# Estimates from a network trained on simulations (not simulated directly)

Q: What does ML-r²SCAN+rVV10 give for amorphous Y0.56Hf0.27Sr0.17O1.21N0.23 (remark: a learned potential made the glass)?
A: The density (d) is 6.1 g/cc.

Q: What does ML-r²SCAN give for the Al2O3–Ir3Mg interface, interfacial oxygen 2 nm⁻² (remark: a learned potential made the glass; this method failed a lab check)?
A: The effective work function of the metal on the dielectric is 4.4 eV.

Q: What does ML-r²SCAN give for F4GeZn (R-3m, no. 166)?
A: The enthalpy of formation is -2.3 eV per atom.

Q: What does ML-r²SCAN+rVV10 give for C5H16Cl2ZnO9Sc2 (P-1, no. 2)?
A: The hole mass is 15 mₑ.

Task: estimate the ML-r²SCAN+U result for As3CaFeNi2O12(011) surface (Imma, no. 74) (from the bulk band edges).
Answer: VBM depth below vacuum 6.9 eV

Q: What does ML-r²SCAN give for Cu2LiP2Yb(10-2) surface (P2_1, no. 4)?
A: The E_vac − EF is 3.7 eV.

Task: estimate the ML-r²SCAN+rVV10 result for the interface between Ag(111) and SnO2(100) (rutile type) (remark: this method failed a lab check).
Answer: reversible work per unit area to separate the interface into two free surfaces 0.9 J/m2

Task: estimate the ML-r²SCAN result for the neutral magnesium vacancy in Ag6Mg2Rh (P-3m1, no. 164) (in the magnesium-rich limit).
Answer: energy of formation 1.9 eV

Q: What does ML-HSE give for Al23GdGe5O48Ti (P1, no. 1)?
A: The estimated bandgap energy is 4.8 eV.

Q: What does ML-r²SCAN+U give for CrO8PaSi2 (I-4m2, no. 119)?
A: The hole mass is 3 mₑ.

Task: estimate the ML-r²SCAN+U and HSE06 result for Bi2MoGeO6 (P1).
Answer: high-frequency dielectric constant 6.4

Q: What does ML-r²SCAN give for AlNaO4Si(013) surface (Pnma, no. 62)?
A: The VBM depth below vacuum is 6.3 eV.

Q: What does ML-r²SCAN give for amorphous Si58Sr28Y14 oxynitride with 11% N (remark: a learned potential made the glass)?
A: The formation energy is -3.0 eV per atom.

Task: estimate the ML-r²SCAN result for the (01-12) surface of TiNbN (P3m1).
Answer: E_surf 2.4 J/m2

Task: estimate the ML-RPBE result for AlNb4Ru5(112) surface (P4/mmm, no. 123).
Answer: OH adsorption energy (RPBE) -1.4 eV

Task: estimate the ML-r²SCAN+rVV10 with HSE06 band edges result for a sulfur interstitial in AgBiPtS3 (P2_12_12_1, no. 19) (in the growth limit that most favours this defect) (remark: further charges may be stable).
Answer: formation energy (EF = Eg/2) 1.5 eV

Q: What does ML-HSE give for amorphous Si57Ta35Sc8 oxynitride with 37% N (remark: a learned potential made the glass)?
A: The estimated band gap including tail states is 3.4 eV.

Task: estimate the ML-r²SCAN+rVV10 with HSE06 band edges result for K on Ba's site in Ba3P2Se8 (P21/c) (remark: further charges may be stable).
Answer: (-/0) level relative to the valence band maximum 0.3 eV

Q: What does ML-r²SCAN give for Ca4ZnO5 (I4/m) (at 300 K)?
A: The isotopically pure κph is 3.0 W/mK.

Q: What does ML-r²SCAN give for 6H-SiC(000-1) with a Zr3Cu4Si2 overlayer?
A: The specific interface energy γi is 1.0 J/m2.

Task: estimate the ML-RPBE result for tricobalt boride(011) surface (Pnma, no. 62).
Answer: hydrogen adsorption energy calculated with the RPBE functional -0.5 eV

Q: What does ML-r²SCAN+rVV10 with HSE06 band edges give for Ta(110) on LaGaO3(120) (orthorhombic perovskite structure)?
A: The Ec − EF at the interface is 1.7 eV.

Q: What does ML-r²SCAN+U give for Ni4O24S3SeZn8 (R3m, no. 160) (remark: without LO-TO splitting)?
A: The top zone-centre optical mode is 1064 1/cm.

Task: estimate the ML-r²SCAN result for Sc6Se3Si(010) surface (P2_1/m, no. 11).
Answer: E_surf 0.9 J/m2

Q: What does ML-r²SCAN give for In2AsP(001) with a TaPt2 overlayer?
A: The specific interface energy γi is 1.0 J/m2.

Task: estimate the ML-HSE06 with spin–orbit coupling result for GeIn3S10Sb2Sc (R3m, no. 160).
Answer: electron band mass 0.4 mₑ

Task: estimate the ML-r²SCAN result for HgAl2Se4 (Fd-3m).
Answer: estimated bandgap energy 1.0 eV

Task: estimate the ML model of a dielectric-dependent hybrid with spin–orbit coupling result for the KNb0.5Sb0.5O3/Ba0.5Ca0.5TiO3 interface (substrate: KNbO3(001)) (remark: this method failed a lab check).
Answer: ΔEc (Ba0.5Ca0.5TiO3 relative to KNb0.5Sb0.5O3) -0.6 eV

Task: estimate the ML-r²SCAN result for the HfO2–Mn3Ni interface (remark: a learned potential made the glass; this method failed a lab check).
Answer: effective work function of the metal on the dielectric 4.1 eV

Task: estimate the ML-r²SCAN+rVV10 with HSE06 band edges result for a RbLaS2(10-14) [R-3m]/GeS(001) [Pnma] heterostructure, lattice match 3.
Answer: ΔEv (RbLaS2 relative to GeS) -1.2 eV

Task: estimate the ML-r²SCAN+rVV10 result for amorphous ZrO2–CaO–SiO2 (68 mol% ZrO2, 22 mol% CaO, 10 mol% SiO2) (remark: a learned potential made the glass).
Answer: E 114 GPa

Q: What does ML-r²SCANh give for MgO4Y2 (Fd-3m, no. 227)?
A: The enthalpy of formation is -3.5 eV per atom.